Properties predicted by machine learning (not first-principles results)

CsC₈ (#70) by ML-r2SCAN → cell volume per atom 13 Å³ per atom
HgIn₂SeS₃ (#12) by ML-HSE06 → estimated Eg^dir 1.6 eV
SrAcGa3O7 (Cmm2) by ML-r2SCAN → (e31,f²/ε)_max 2.8 GPa
Pb₃(PO₄)₂ (#166) by ML-r2SCAN + SOC → r2SCAN+SOC band gap 3.5 eV